Output of a DFT surrogate for possibly hypothetical materials

Pb3Se2S4 in P-6m2, No. 187 by ML-r2SCAN+rVV10 => energy offset between the first and second valence bands 0.239 eV
MnAgSrSe2 in C2/m, No. 12 by ML-DFT (r2SCAN) => energy offset between the first and second valence bands 0.151 eV
In2Sr3BaO6Cl2 in P2/c, No. 13 by ML-r2SCAN+rVV10 => energy offset between the first and second valence bands 0.002 eV
Tl2Se2I3Br2Cl in P63mc by ML-r2SCAN+rVV10 => energy offset between the first and second valence bands 0.006 eV
Cs3SF in P4/mbm, No. 127 by ML-r2SCAN+rVV10 => energy offset between the first and second valence bands 0.001 eV
Sc3Y2Li3K6F24 in P-1, No. 2 by ML-DFT (r2SCAN) => energy offset between the first and second valence bands 0.000 eV
SnBeK2S4 in C2, No. 5 by ML-r2SCAN+rVV10 => energy offset between the first and second valence bands 0.205 eV
Fr3KF4 in Cmmm by ML-r2SCAN+rVV10 => energy offset between the first and second valence bands 0.009 eV
C2H14N6O6P2Zn in Fdd2, No. 43 by ML-r2SCAN+rVV10 => energy offset between the first and second valence bands 0.000 eV
Cs2Ge3As3 in Pnnm by ML-r2SCAN+rVV10 => energy offset between the first and second valence bands 0.001 eV
LaHO in P4/nmm, No. 129 by ML-DFT (r2SCAN) => energy offset between the first and second valence bands 0.413 eV
Sm2Hf2O7 in Fd-3m by ML-DFT (r2SCAN) => energy offset between the first and second valence bands 0.003 eV
SrVB2O6 in P-1, No. 2 by ML-r2SCAN+U => energy offset between the first and second valence bands 1.087 eV
Ga2GeF8 in Fddd by ML-DFT (r2SCAN) => energy offset between the first and second valence bands 1.553 eV
KCs2Br3 in Pnma, No. 62 by ML-r2SCAN+rVV10 => energy offset between the first and second valence bands 0.000 eV
ZnK2Se2 in Ibam, No. 72 by ML-r2SCAN+rVV10 => energy offset between the first and second valence bands 0.003 eV
TlNaTeF6 in P-31c, No. 163 by ML-DFT (r2SCAN) => energy offset between the first and second valence bands 0.206 eV
Nb2Rb3PS11 in Cc, No. 9 by ML-r2SCAN+rVV10 => energy offset between the first and second valence bands 0.001 eV
Sc2Na2TeS6 in C2/m, No. 12 by ML-DFT (r2SCAN) => energy offset between the first and second valence bands 0.563 eV
PdCeSr2O6 in Fm-3m, No. 225 by ML-DFT (r2SCAN) => energy offset between the first and second valence bands 0.000 eV
Sb2O(SeO4)2 in P41212 by ML-DFT (r2SCAN) => energy offset between the first and second valence bands 0.000 eV
Na2Y(CO3)2(OH) in C2/c, No. 15 by ML-r2SCAN+rVV10 => energy offset between the first and second valence bands 0.002 eV
BaPbBr4 in P4/mmm by ML-r2SCAN+rVV10 => energy offset between the first and second valence bands 0.317 eV
MgCdSb4 in F222 by ML-r2SCAN+rVV10 => energy offset between the first and second valence bands 0.146 eV